Surrogate-model predictions

With estimated r²SCAN+rVV10, we obtain for tetragonal Sr$_{2}$ZnN$_{2}$(110) covered by monoclinic In$_{2}$Ge$_{2}$O$_{7}$(110) a work of separation W$_{sep}$ of 1.17 J/m^2.

With estimated r²SCAN+rVV10, we obtain for I4/mcm SrS2(100) on P63/mmc WSe2(0001) a work of separation W$_{sep}$ of 0.37 J/m^2.